Surrogate-model predictions

ML-predicted r2SCAN+rVV10 gives the Pm-3m TbHg(100)/R-3c LaAlO3(10-14) interface (remark: this method failed a lab check: work of separation) a work of separation of 2.02 J/m².
ML-predicted r2SCAN+rVV10 gives the P2_1/c Co2Al9(101)/Fm-3m SnF3(111) interface (remark: this method failed a lab check: work of separation) a work of separation of 1.44 J/m².
ML-predicted r2SCAN+rVV10 predicts that the Fm-3m InTe(110)/R3m MoS2(0001) interface (remark: this method failed a lab check: work of separation) has a work of separation of 0.36 J/m².
ML-predicted r2SCAN+rVV10 gives Pm-3m CoAl(110) on I41/amd YVO4(100) (remark: this method failed a lab check: work of separation) a work of separation of 1 J/m².
ML-predicted r2SCAN+rVV10 gives the Pnma TiSi(210)/P4_12_12 SiO2(001) interface (remark: this method failed a lab check: work of separation) a work of separation of 1.95 J/m².
ML-predicted r2SCAN+rVV10 predicts that the Cmcm ZrGe2(010)/Fm-3m TbAs(100) interface has a work of separation of 1.66 J/m².
ML-predicted r2SCAN+rVV10 gives P63/mmc Hf3Al3C5(0001) on Fm-3m LiH(100) (remark: this method failed a lab check: work of separation) a work of separation of 1.01 J/m².
ML-predicted r2SCAN+rVV10 gives R-3m PtCoO2(0001) on P21/m PbTi3O7(001) (remark: this method failed a lab check: work of separation) a work of separation of 2.56 J/m².